Estimates for ideal, clean interfaces

BaAg5 (0001) (P6/mmm)/Pr (0001) (P63/mmc) was studied in surrogate r2SCAN+rVV10, where its work of separation equals 1.95 J/m².
Within surrogate r2SCAN+rVV10, Hf (0001) on a LiF (001) substrate (remark: this method failed a lab check: a work of adhesion's change between two substrates) is found to have a work of separation of 0.54 J/m².
TiRu (100) (Pm-3m)/AlP (110) (F-43m) was studied in surrogate r2SCAN+rVV10 (remark: this method failed a lab check: work of separation), where its work of separation equals 3.17 J/m².
Within surrogate r2SCAN+rVV10, KPrTe2 (10-14) (R-3m)/BeTe (110) (F-43m) is found to have a work of separation of 0.24 J/m².
Within surrogate r2SCAN+rVV10, R-3 SbI3(0001) on P4mm PbTiO3(100) is found to have a work of separation of 0.4 J/m².
Within surrogate r2SCAN+rVV10, Tb2O2Te (103) (I4/mmm)/BaMg2P2 (0001) (P-3m1) is found to have a work of separation of 0.93 J/m².
BeO (0001)A (P63mc)/Rb2PtC2 (11-20) (P-3m1) was studied in surrogate r2SCAN+rVV10, where its work of separation equals 0.91 J/m².
TiSe (10-10) (P63/mmc)/Pa (101) (I4/mmm) was studied in surrogate r2SCAN+rVV10, where its work of separation equals 2.52 J/m².
Within surrogate r2SCAN+rVV10, ScPd3 (110) (Pm-3m)/V3B2 (201) (P4/mbm) is found to have a work of separation of 4.08 J/m².
P4/nmm CuMnAs(100) on Fm-3m CoSi2(111) was studied in surrogate r2SCAN+rVV10, where its work of separation equals 2.95 J/m².
Within surrogate r2SCAN+rVV10, Ca4P2O (001) (I4/mmm)/SrAgP (10-12) (P63/mmc) is found to have a work of separation of 1.04 J/m².
Within surrogate r2SCAN+rVV10, P42/mnm IrO2(110) on P4132 Mo3Al2C(100) is found to have a work of separation of 4.03 J/m².